Machine-learning estimates for known or invented materials:

With ML-HSE06+SOC, we obtain for In0.125Ga0.875As/Al0.4375Ga0.5625As on In0.25Al0.75As(001) (remark: this method failed a lab check) a hole barrier from the first layer into the second of 0.2 eV.
With ML-HSE06+SOC, we obtain for the Al₀.₇₅Ga₀.₂₅As₀.₅₆₂₅Sb₀.₄₃₇₅/InₓGa₁₋ₓAs (x = 0.625) heterojunction, pseudomorphic on InP(001) (remark: this method failed a lab check) a hole barrier from the first layer into the second of 0.0 eV.